These calculated values have been blurred a little, so none is exact.

As for a (20-21) grain boundary of ruthenium whose interstitial holes 1 and 2 are both filled by O, the segregation energy per defect with approximate r²SCAN (VASP, on a learned potential's structure, coarse mesh) comes out at about -1.7 eV.
The approximate HSE06 value of the top of the highest hop in which the guest moves for vacancy-assisted diffusion of substitutional selenium on arsenic sites in zinc-blende gallium arsenide (2- charge state) is about 2.99 eV.
Entry for a defect pair of substitutional lithium on the magnesium site and substitutional scandium on the magnesium site in magnesium oxide (Fm-3m): approximate HSE06 binding energy (positive if they attract) (between neutral defects) = about 6.40 eV.
For a defect pair of substitutional carbon on the nitrogen site and oxygen in an interstitial position in beta-silicon nitride, the approximate HSE06 binding energy (positive if they attract) (between neutral defects) is 1.55 eV.
For the top of the highest hop in which the guest moves of vacancy-assisted diffusion of substitutional germanium on zirconium sites in monoclinic zirconia (4- charge state), approximate r²SCAN yields about 2.12 eV.
Estimated migration barrier (within the (1 0 0) plane) for migration of the gold interstitial in monoclinic hafnium oxide (1- charge state) (remark: The r2SCAN search in 96 sites also met a path whose top is at only about 1.6 eV) (approximate HSE06): about 1.89 eV.
The approximate HSE06 value of the binding energy (positive if they attract) (between neutral defects) for a defect pair of substitutional cadmium on the gallium site and substitutional zinc on the gallium site in zinc-blende gallium phosphide (F-43m) is 0.44 eV.
For the InxAl1−xN (x = 0.0625)/GaN heterojunction on a (0001) In0.0625Al0.9375N substrate (remark: this method failed a lab check: barrier for holes), the hole barrier from the first layer into the second at the approximate HSE06 + SOC level of theory is about -0.7 eV.
The approximate r²SCAN+rVV10 with HSE06 band edges data give the electron barrier from the lower sheet into the upper for an antimonene/SnS2 van der Waals heterostructure (remark: unreliable, as it has next to no gap) as 1.61 eV.
The approximate HSE06 binding energy (positive if they attract) (C_O(+6) + Ge_Al(+1) → C_O–Ge_Al(+7)) for a defect pair of substitutional carbon on the oxygen site and substitutional germanium on the aluminum site in sapphire (alumina) (remark: C_O–Ge_Al(+7) can rearrange into a lower defect; C_O–Ge_Al(+7) is lower with its parts further apart; C_O–Ge_Al(+7) may not be converged; the host may rearrange around C_O–Ge_Al(+7); C_O(+6) may not be converged) is -3.34 eV.
Estimated binding energy (positive if they attract) (between neutral defects) for a defect pair of substitutional magnesium on the zinc site and a zinc vacancy defect in IGZO (P2/m, ordered alloy structure) (remark: the host may rearrange around Mg_Zn–v_Zn(0); the host may rearrange around v_Zn(0)) (approximate HSE06): about 0.03 eV.
What does approximate r²SCAN with HSE06 band edges give for the hole barrier of the O-terminated diamond (111)/PtAl2 interface (remark: this method failed its lab check)? about 1.5 eV.
Modelling P on Ge's site next to interstitial O in zinc-blende SiGe (F-43m, an ordered alloy) with approximate r²SCAN, one finds that the metastable transition level above valence band (+1/0) is about 0.77 eV.
Based on approximate HSE06, the binding energy (positive if they attract) (Ag_Zn(+1) + Li_Zn(-1) → Ag_Zn–Li_Zn(0)) for a defect pair of substitutional silver on the zinc site and substitutional lithium on the zinc site in wurtzite zinc oxide (P63mc) (remark: Li_Zn probably holds its hole too weakly here) is estimated at 0.7 eV.
The lowest energy found relative to the nearest pair (charge 0, 3.79 Å apart) that approximate r²SCAN assigns to a defect pair of substitutional aluminum on the zinc site and substitutional nitrogen on the oxygen site in wurtzite zinc oxide (P63mc) is 0.3 eV.
With exchange and correlation described by approximate r²SCAN, the binding energy (positive if they attract) (Al_Mg(+1) + v_O(+2) → Al_Mg–v_O(+3)) for Al on Mg's site next to a vacancy of O in MgO (Fm-3m) is about -0.35 eV.
